These calculated values have been blurred a little, so none is exact

[approximate HSE06] GaN, Cd_Ga-Ca_Ga associate: binding energy (> 0 is attractive) for Ca_Ga′ + Cd_Ga′ -> (Ca_Ga-Cd_Ga)′′ = -0.66 eV
[approximate HSE06] CdTe, V_Te-V_Cd associate: binding energy (> 0 is attractive) for V_Cd′′ + V_Te^•• -> (V_Cd-V_Te)^× = 1.71 eV
[approximate HSE06] β-Si3N4, Ti_Si-Mg_Si associate: binding energy (> 0 is attractive) for Mg_Si^× + Ti_Si^× -> (Mg_Si-Ti_Si)^× = 0.24 eV
[approximate HSE06] monoclinic ZrO2 (space group P21/c), Cl on O's site next to Ta on Zr's site (remark: the host may rearrange around Cl_O(+3)): binding energy (> 0 is attractive) for Cl_O^••• + Ta_Zr^• -> (Cl_O-Ta_Zr)^•••• = -0.29 eV